Approximate values: calculated results with some random noise added.

Going by approximate r²SCAN+rVV10 with HSE06 band edges, the ΔE$_c$ (OsSi relative to HgCdTe$_2$) for P213 OsSi(100) on P-4m2 HgCdTe2(001) [zincblende (100)] should be 0.99 eV.
Within the approximate r²SCAN+rVV10 with HSE06 band edges approximation, the ΔE$_c$ (AlInN$_2$ relative to AlInP$_2$) for P-4m2 AlInP$_2$ (112) [zincblende (110)] with a Pmc2$_1$ AlInN$_2$ (100) [wurtzite (11-20)] overlayer takes the value -0.13 eV.
Question: For Fm-3m BaO(100) on R-3m YOF(0001), what is the ΔE$_c$ (BaO relative to YOF) in approximate r²SCAN+rVV10 with HSE06 band edges? Answer: 0.21 eV.
Turning to Cc Cu$_2$SiS$_3$ (010) with a Pm-3m SrZrO$_3$ (110) overlayer, the approximate r²SCAN+rVV10 with HSE06 band edges ΔE$_c$ (SrZrO$_3$ relative to Cu$_2$SiS$_3$) amounts to about -0.10 eV.
The short answer is that the approximate r²SCAN+rVV10 with HSE06 band edges ΔE$_c$ (PbTiO$_3$ relative to La$_2$O$_3$) for Ia-3 La$_2$O$_3$ (110) with a Pm-3m PbTiO$_3$ (110) overlayer is -1.66 eV.
This section concerns F-43m SiC(110) on P3121 Te(10-10), whose ΔE$_c$ (SiC relative to Te) in approximate r²SCAN+rVV10 with HSE06 band edges is 0.3 eV.
Question: For R-3m RbTbS2(10-14) on F-43m InP(110) (remark: 4f levels left out), what is the ΔE$_c$ (RbTbS$_2$ relative to InP) in approximate r²SCAN+rVV10 with HSE06 band edges? Answer: 0.87 eV.
The short answer is that the approximate r²SCAN+rVV10 with HSE06 band edges ΔE$_c$ (KLaO$_2$ relative to MoS$_2$) for P6$_3$/mmc MoS$_2$ (0001) with a R-3m KLaO$_2$ (0001) overlayer is about 4.1 eV.
The approximate r²SCAN+rVV10 with HSE06 band edges prediction for the ΔE$_c$ (Cs$_2$O relative to YOF) of R-3m YOF (0001) with a R-3m Cs$_2$O (0001) overlayer is about 0.43 eV.
For P4$_2$/mnm TiO$_2$ (101) with a R-3 La$_4$Ti$_3$O$_{12}$ (01-12) overlayer, the ΔE$_c$ (La$_4$Ti$_3$O$_{12}$ relative to TiO$_2$) expected from approximate r²SCAN+rVV10 with HSE06 band edges is 0.62 eV.
Applied to R3c BiAlO$_3$ (11-20) with a R3m RbIO$_3$ (11-20) overlayer, approximate r²SCAN+rVV10 with HSE06 band edges gives the ΔE$_c$ (RbIO$_3$ relative to BiAlO$_3$) as about -0.1 eV.
Going by approximate r²SCAN+rVV10 with HSE06 band edges, the ΔE$_c$ (Cu$_2$CdGeSe$_4$ relative to ZnGeAs$_2$) for I-42d ZnGeAs$_2$ (100) with an I-42m Cu$_2$CdGeSe$_4$ (001) overlayer should be -1.11 eV.
The approximate r²SCAN+rVV10 with HSE06 band edges number for the ΔE$_c$ (As$_2$S$_3$ relative to XeF$_4$) of P21/c As2S3(010) on P21/c XeF4(10-2) is about 1.42 eV.
For F-43m GaP(100) on P4/nmm SnO(001), we find the approximate r²SCAN+rVV10 with HSE06 band edges ΔE$_c$ (GaP relative to SnO) to be 2.39 eV.
Method: approximate r²SCAN+rVV10 with HSE06 band edges; property: ΔE$_c$ (Ca$_2$PI relative to SiGe); structure: R-3m Ca2PI(10-11) on F-43m SiGe(110); value: 0.27 eV.
Modelling Pnma CaZrO$_3$ (010) with an I-42d MgGeP$_2$ (001) overlayer with approximate r²SCAN+rVV10 with HSE06 band edges, one finds that the ΔE$_c$ (MgGeP$_2$ relative to CaZrO$_3$) is 0.0 eV.
